Task: estimate the ML-DFT (r2SCAN) result for La6RhZn2 (space group Pbcn).
Answer: reflectivity at 650 nm 65.1 %

Task: estimate the ML-DFT (r2SCAN) result for the thorium iron boride ThFeB4 (space group Pbam).
Answer: elastic constant C44 173.1 GPa

Task: estimate the ML-r2SCAN+rVV10 result for Fd-3m YNi2(110) on Immm CsS(101), fit 3.
Answer: minimum interfacial distance 2.18 Å

Task: estimate the ML-r2SCAN+rVV10 with HSE06 band edges result for Ni(110) [Fm-3m] on SrAs(10-10) [P-62m] (remark: this method failed a lab check).
Answer: p-type Schottky barrier height 0.59 eV

Q: What does ML-r2SCAN+rVV10 give for non-crystalline BLaOx (B:La = 64:36) (remark: a learned potential made the glass)?
A: The mean cationic coordination number ⟨CN⟩ is 4.89.

Task: estimate the ML-DFT (r2SCAN) result for La3Ti2Tc9 (space group Immm).
Answer: reflectivity at 550 nm 60.1 %

Task: estimate the ML-r2SCAN + SOC result for KRb4Tl6InBr12 (space group I-42d).
Answer: k-linear spin-splitting coefficient of the valence band 0.0982 eV Å

Task: estimate the ML-r2SCAN+rVV10 shifted to the HSE06 gap result for C14H8Cl5O3PNi (space group P-1).
Answer: ideal solar conversion efficiency of a 0.5 micron thick PV cell without phonon-assisted absorption 0.1 %

Q: What does ML-DFT (r2SCAN) give for Ag2InBS4 (space group I-4)?
A: The largest longitudinal piezoelectric voltage constant is 100 mV m/N.

Task: estimate the ML-DFT (r2SCAN) result for Y5Ga2Sb (space group I4/mcm).
Answer: L* 72.7

Q: What does ML-r2SCAN+rVV10 give for Li(110) on CaO(001) (rock salt structure) (remark: this method failed a lab check)?
A: The wetting angle θ is 79 °.

Task: estimate the ML-DFT (r2SCAN) result for BaRuCl6 (space group Pmma).
Answer: cell volume per atom 27.1 Å³/atom